Approximate values from a learned model for real and hypothetical materials (not simulated directly)

When MnZrCl4 in P3m1 is calculated with ML-r2SCAN+U+rVV10 and HSE06, the ionic permittivity is 2.83.
We ran ML-r2SCAN on BaCaNiO3 in Cc, No. 9 and found that its maximum phonon frequency is 658 cm^-1.
When LiNaTiO3 in Pna21 (at 300 K) is calculated with ML-r2SCAN, the 4ph percentage of the scattering rate of heat-carrying modes is 9.7.
We ran ML-r2SCAN on Sr7Ca3TaRu4O20 in C2, No. 5 and found that its vib. free energy (50 K) is 56.3 meV/atom.
We ran ML-r2SCAN on TaRh7Ni8P8 in F-43m, No. 216 and found that its maximum local moment m_max is 0.302 μ_B.
We ran ML-PBEsol on ordered CsHf1.5Zr4.5Ti2Al3 in P-3m1, No. 164 and found that its DOS at E_F is 0.87 per eV per atom.
When CaLaPt8B2 in P6/mmm, No. 191 is calculated with ML-r2SCAN, the imaginary part of the dielectric constant due to interband transitions at 1.25 eV is 34.3.
We ran ML-r2SCAN+U on PdFeAs4O12 in P-31m, No. 162 and found that its V/N is 10.5 Å³ per atom.
When Cd2MgMnS4 in I-42m, No. 121 (at 300 K) is calculated with ML-r2SCAN, the phonon frequency below which 50% of the heat is carried is 35.2 cm^-1.
When Mg2Zn3Si3Ge8As16 in P1, No. 1 (at 300 K) is calculated with ML-r2SCAN, the percentage contribution of tunneling to thermal conductivity is 1.8.
When CoH10As4O16 in P-1, No. 2 is calculated with ML-r2SCAN+U, the density ρ is 3.24 g/cm³.
We ran ML-r2SCAN on ordered Cs0.5RbK0.5SeO3 in P321, No. 150 and found that its conduction-band effective mass parallel to the ab plane is 1.26 mₑ.
We ran ML-r2SCAN on Mg9Sc25Co6Cu2 in P1, No. 1 and found that its Drude plasma energy (maximum over directions) is 1.56 eV.
When ReAu2C3F18 in P-1, No. 2 is calculated with ML-r2SCAN+rVV10, the vib. free energy (298 K) is 35 meV/atom.
We ran ML-r2SCAN on Rb5SnO4(ONa) in C2/m, No. 12 and found that its electron polaron coupling constant α is 3.34.
When Rb4BaTe3O12 in Im-3m, No. 229 is calculated with ML-HSE06, the estimated spin-orbit-corrected direct band-gap energy is 3.17 eV.
When Ga2RhAl3S8 in R-3m is calculated with ML-r2SCAN, the shear-wave speed c_s is 3.61 km/s.
We ran ML-r2SCAN on MgCu2Ga in Fm-3m, No. 225 and found that its imaginary part of the dielectric constant due to interband transitions at 3 eV is 15.8.
When MgPt8P2 in Immm, No. 71 is calculated with ML-r2SCAN, the D(E_F) with spin-orbit interaction is 0.362 per eV per atom.
When RuCuAl2 in P4/mmm, No. 123 is calculated with ML-r2SCAN, the worst-axis resistivity scaling figure of merit ρ_0 × λ is 14.0 ×10⁻¹⁶ Ω m².
When TiCu2GeN2 in P-3m1, No. 164 is calculated with ML-r2SCAN, the imaginary part of the dielectric constant due to interband transitions at 5 eV is 7.73.
When AgPdRhF6 in P42nm, No. 102 is calculated with ML-r2SCAN, the density of states effective mass of holes is 15.0 mₑ.
When NaLa4CoO8 in Cmmm is calculated with ML-r2SCAN, the density ρ is 6.45 g/cm³.
We ran ML-r2SCAN on the (010) surface of LiOCN in Pnma and found that its mean of the two principal surface stresses (tension positive) is 0.10 N/m.
When CaHf3ScMn5Al8 in P3m1, No. 156 is calculated with ML-r2SCAN, the lateral contraction ratio ν is 0.168.
We ran ML-r2SCAN on Y2As in P-62m, No. 189 and found that its imaginary part of the dielectric constant due to interband transitions at 5 eV is 9.1.
When Fm-3m Pt(111) on Pa-3 MgSe2(100) is calculated with ML-r2SCAN+rVV10, the shortest interatomic distance across the interface is 2.38 Å.
When NiOs2RhAl4 in R-3m, No. 166 is calculated with ML-r2SCAN, the Drude plasma energy (maximum over directions) is 5.07 eV.
When Bi2O2(SO4) in C2/c, No. 15 is calculated with ML-r2SCAN, the V/N is 13.0 Å³ per atom.
When K6CaBr8 in Fm-3m (at 300 K) is calculated with ML-r2SCAN+rVV10, the median heat-carrier speed is 1.55 km/s.
When B16H18Cu3N2O18P4 in P-1, No. 2 is calculated with ML-r2SCAN+rVV10 shifted to the HSE06 gap, the Abbe coefficient is 29.2.
When Ca2YZn3 in P4/mmm is calculated with ML-r2SCAN, the luminous transmittance of a 10 nm thick film is 35.5 %.